amorphous Ge12Sb8Te80; ML-r²SCAN+D3 (remark: a learned potential made the glass); estimated electronic band gap ignoring tail states 0.90 eV
Sc4Ni15Zn [#64]; ML-r²SCAN; plasma frequency 2.90 eV
crystalline Mo3WN4/a-ZrO2 interface; ML-r²SCAN (remark: a learned potential made the glass); work of separation W_sep without relaxation 2.41 J m-2
Tb2Zn2Al3 [#63]; ML-r²SCAN; shear modulus μ 59 GPa
ZnMnSi2O6 [#146]; ML-r²SCAN+U, with HSE06's ε∞; static ε_r 11.2
AgTi on amorphous Al2O3; ML-r²SCAN (remark: a learned potential made the glass; this method failed a lab check); effective work function 3.83 eV
amorphous Si0.85Sc0.15O1.925; an ML model of a learned potential; mass density ρ_m 2.33 g/cm³
Fe2Cu4NiAl3 [#166]; ML-r²SCAN; shear modulus μ 59 GPa
In2Ge2O7 [#12]; ML-r²SCAN; Tr(κ_L)/3 of the isotopically pure material at 300 K (BTE, r2SCAN functional) 6.3 W/m-K
GaAs1−xPx (x = 0.8125)–AlxGa1−xP (x = 0.375) heterointerface on InAs(001); ML-HSE06+SOC (remark: this method failed a lab check); valence band offset E_v(GaAs0.1875P0.8125) − E_v(Al0.375Ga0.625P) 0.23 eV
Ni3Hf/a-HfO2 interface, interfacial oxygen 4.5 nm⁻²; ML-r²SCAN (remark: a learned potential made the glass; this method failed a lab check); effective work function 4.23 eV
amorphous Ga43Si22Te35; ML-r²SCAN (remark: a learned potential made the glass); static relative permittivity 17.3
SnMoO4 [I41/a]; ML-r²SCAN; CBM effective mass 1.74 m0
ScAuB [Cm]; ML-r²SCAN; bulk modulus B_0 140 GPa
cubic V3Si (110) on a cubic LiF (100) substrate; ML-r²SCAN+rVV10 with HSE06 band edges (remark: this method failed a lab check); electron Schottky barrier 4.42 eV
crystalline YAlN2/a-HfSiO4 interface, interfacial oxygen 2 nm⁻²; ML-r²SCAN (remark: a learned potential made the glass; this method failed a lab check); effective work function 4.03 eV